Machine-learning estimates for real and hypothetical materials (not first-principles results).

With ML-r²SCAN shifted to the HSE06 gap, we obtain for SrLa4O7 (C2/m) a birefringence at 589 nm of 0.030. With ML-r²SCAN shifted to the HSE06 gap, we obtain for InBi6O20P4 (P-1) a birefringence at 589 nm of 0.154. With ML-r²SCAN+U shifted to the HSE06 gap, we obtain for Sr5Ni3Mn3Ti5O24 (P1) a birefringence at 589 nm of 0.097. With ML-r²SCAN shifted to the HSE06 gap, we obtain for SnEuNO6 (P312) a birefringence at 589 nm of 0.095. With ML-r²SCAN shifted to the HSE06 gap+SOC, we obtain for Bi3Sb3H2Br4O8 (P-1) a birefringence at 589 nm of 0.173. Calculations on NiTm2SrO5 (P-1) with ML-r²SCAN shifted to the HSE06 gap yield a birefringence at 589 nm of 0.047. With ML-r²SCAN+rVV10 shifted to the HSE06 gap, we obtain for RbCdGa2Te5As3 (P63/mmc) a birefringence at 589 nm of 0.61. Calculations on CeTi3O8 (P-1) with ML-r²SCAN shifted to the HSE06 gap yield a birefringence at 589 nm of 0.120. With ML-r²SCAN+rVV10 shifted to the HSE06 gap, we obtain for Cs2(C3)I (P4/mbm) a birefringence at 589 nm of 0.136. With ML-r²SCAN+rVV10 shifted to the HSE06 gap, we obtain for W10CrPrSe22 (Imm2) a birefringence at 589 nm of 0.42. Calculations on CaF3 (R-3m) with ML-r²SCAN shifted to the HSE06 gap yield a birefringence at 589 nm of 1.07. With ML-r²SCAN+rVV10 shifted to the HSE06 gap, we obtain for C7H8N2S (P21/c) a birefringence at 589 nm of 0.41. With ML-r²SCAN shifted to the HSE06 gap, we obtain for LaY6O20Si4 (P-1) a birefringence at 589 nm of 0.36. Calculations on GaBeKCl4 (P21/m) with ML-r²SCAN+rVV10 shifted to the HSE06 gap yield a birefringence at 589 nm of 0.039. With ML-r²SCAN shifted to the HSE06 gap, we obtain for NdMoO6La (P21) a birefringence at 589 nm of 0.042. Calculations on PSe2 (C2/m) with ML-r²SCAN+rVV10 shifted to the HSE06 gap yield a birefringence at 589 nm of 1.70. Calculations on SnAgAsTe3 (P21/m) with ML-r²SCAN shifted to the HSE06 gap yield a birefringence at 589 nm of 1.30. With ML-r²SCAN+rVV10 shifted to the HSE06 gap, we obtain for C6H4CsClO3 (P21/c) a birefringence at 589 nm of 0.29. With ML-r²SCAN+rVV10 shifted to the HSE06 gap, we obtain for C11H15Sb3O6 (P-1) a birefringence at 589 nm of 0.133. With ML-r²SCAN+rVV10 shifted to the HSE06 gap, we obtain for Si6H4CsClO3 (C2) a birefringence at 589 nm of 0.222. Calculations on Fe(NH3)6(SeCN)Cl2 (C2/m) with ML-r²SCAN+rVV10 shifted to the HSE06 gap yield a birefringence at 589 nm of 0.206. With ML-r²SCAN shifted to the HSE06 gap, we obtain for B2Te6Ir6CS12 (P1) a birefringence at 589 nm of 0.48. With ML-r²SCAN+rVV10 shifted to the HSE06 gap, we obtain for CdBiFrCl6 (P312) a birefringence at 589 nm of 0.0181. Calculations on K3AgF6 (P21/c) with ML-r²SCAN shifted to the HSE06 gap yield a birefringence at 589 nm of 0.0110.